Rough figures, taken from calculations and perturbed at random.

The table lists the approximate HSE06 (2+/+) double donor level below the conduction band for N on O's site in beta-Ga2O3 (C2/m) as about 2.5 eV.
We consider indium replacing gallium adjacent to interstitial gallium in wurtzite GaN (P6₃mc), for which the approximate HSE06 pair binding energy for neutral defects (positive means attraction) is about 0.2 eV.
If approximate r²SCAN is used for Zr on Y's site next to a vacancy of O in cubic Y2O3 (Ia-3), the resulting lowest energy found at a separation of 4.97 Å relative to the nearest-neighbor pair (charge state +3) is about -0.15 eV.
System: Sn substituting for Si in plane 3 (site 1, 4 Si neighbors) at the a-Ti₀.₅₀Si₀.₅₀/Si interface, sample 3; functional: approximate r²SCAN (VASP, relaxed, force limit: 0.02, k points: 4, spin orbit: False); electron SBH shift: -0.18 eV.
For migration of the arsenic interstitial in LaAlO₃ (R3̄c, rhombohedral, q=+3) (remark: At the highest saddle the closed shell isn't the lowest electronic state), we find the approximate HSE06 E_mig for 3D diffusion to be about 1.72 eV.
Next is chlorine replacing sulfur in 2H-MoS₂, where approximate HSE06 puts the (+/0) donor level below the conduction band at 0.48 eV.
The approximate r²SCAN data give the lowest energy found at a separation of 4.3 Å relative to the nearest-neighbor pair (charge state 0) for nitrogen replacing oxygen adjacent to titanium replacing indium in cubic In₂O₃ as about 0.58 eV.
For the segregation energy E_seg from the bulk for an amorphous Ti₀.₅₀Ge₀.₅₀ contact on Ge (sample 2) with B at void site 1 of the film, next to 3 Ti and 5 Ge atoms, the approximate HSE06+SOC value is -0.1 eV.
Approximate r²SCAN predicts the E_form(vacancy) for titanium-vacancy-assisted migration of titanium-site silver in Ti (P6₃/mmc, hcp) to be about 2.9 eV.
